Surrogate-model predictions

crystal  functional  remark  work per unit area to separate the interface into two free surfaces [J/m^2]
film of RhTe(10$\bar{1}$0) (P6$_{3}$/mmc) on LuN(100) (Fm$\bar{3}$m)  surrogate r2SCAN+rVV10  this method failed a lab check: work of separation  0.8